Rough figures, taken from calculations and perturbed at random

4H-SiC, Mg on Si's site next to a vacancy of C / approximate HSE06 / fixed-charge binding energy (q = +1) 2.38 eV
c-Si, extra, interstitial Cl atom beside Bi on the Si site / approximate HSE06 / binding energy in the neutral charge state 0.53 eV